ZnCaP2O7 (P-1, #2) by ML-HSE → estimated E_g 6.6 eV
Na3Ga3TiSe8 (R-3m, #166) by ML-HSE → estimated E_g 1.0 eV
C14H6N4O7 (P2_1, #4) by ML-GW (G0W0@r2SCAN) → estimated E_g 3.6 eV
CsZnScBr6 (P-31c, #163) by ML-HSE → estimated E_g 4.4 eV
Zn2SnO4 (Fd-3m, #227) by ML-DD-RSH-CAM with spin-orbit coupling → estimated E_g 3.9 eV
Ca2Lu2O5 (Cmc2_1, #36) by ML-HSE → estimated E_g 4.9 eV
Ag2ZnSiSe4 (I-42m, #121) by ML-HSE → estimated E_g 1.4 eV
Ta4Mn2Si3 (Pnma, #62) by ML-HSE → estimated E_g 0.0 eV
Co3Ta4O12F2 (P21/c) by ML-HSE → estimated E_g 3.9 eV
ScV3InGaO12 (P6_3/mmc, #194) by ML-HSE → estimated E_g 4.4 eV
Ge10H14CoBr8O2 (P-1, #2) by ML-HSE → estimated E_g 2.9 eV
La4SnY2Te (I-4m2) by ML-HSE → estimated E_g 0.0 eV
Zr3Tl2RuCl18 (P1, #1) by ML-G0W0 with spin-orbit coupling → estimated E_g 2.5 eV
ZnGe2O2N2 (R-3m, #166) by ML-HSE06+D3 → estimated E_g 3.5 eV
CaSr2GeI2 (P1, #1) by ML-HSE → estimated E_g 1.2 eV
Be15VS16 (I-43m, #217) by ML-HSE → estimated E_g 2.4 eV
PbMgSO6 (P-31c) by ML-HSE → estimated E_g 2.1 eV
Cs2Be6PtI4Cl14 (I4mm, #107) by ML-HSE → estimated E_g 2.4 eV
NaMgAs (F-43m, #216) by ML-HSE → estimated E_g 1.8 eV
CaLaON (R3m) by ML-HSE → estimated E_g 2.8 eV
CdZnScAlS5 (P3m1, #156) by ML-HSE → estimated E_g 1.9 eV
Ba3GdScS6 (R-3c) by ML-HSE → estimated E_g 3.1 eV
La4In4O10NF (Pm) by ML-HSE → estimated E_g 2.9 eV
Ba4H2IBrO2 (P-1) by ML-HSE → estimated E_g 4.1 eV